Estimated by a model fitted to DFT

crystal	functional	remark	result
Fe(110)/wurtzite-structured BeO(11−20)	ML-r²SCAN+rVV10	this method failed a lab check: a work of adhesion's change between two substrates	separation work 1.18 J/m2
Cmcm Sr3Sn2O7(100) on Fm-3m MgS(100)	ML-r²SCAN+rVV10	-	ideal work of separation (W_sep) 0.64 J/m2